Surrogate-model predictions

formula; theory; remark; work of separation (WoS) [J/m^2]
WSi2 (101)/LiPd (10-11) interface; ML-estimated r2SCAN+rVV10; -; 2.86
Nb (111)/bcc W (111) interface; ML-estimated r2SCAN+rVV10; -; 7.49
Y2C3 (110)/LaInO3 (001) interface; ML-estimated r2SCAN+rVV10; this method failed a lab check: work of separation; 2.62
TiAl3 (001)/VRh3 (100) interface; ML-estimated r2SCAN+rVV10; -; 5.99